{"formula": "Lu₂Si₂O₇", "sg": "Fd3̄m, No. 227", "xc": "ML-hybrid DFT (HSE06)", "predicted band gap [eV]": 6.63}
{"formula": "GaSbS₂", "sg": "R3̄m, No. 166", "xc": "ML-hybrid DFT (HSE06)", "predicted band gap [eV]": 0.00}
{"formula": "Sr2Ti6O11C2", "sg": "Cm", "xc": "ML-hybrid DFT (HSE06)", "predicted band gap [eV]": 1.34}
{"formula": "AuGa₂MnO₆", "sg": "Fm3̄m, No. 225", "xc": "ML-hybrid DFT (HSE06)", "predicted band gap [eV]": 0.67}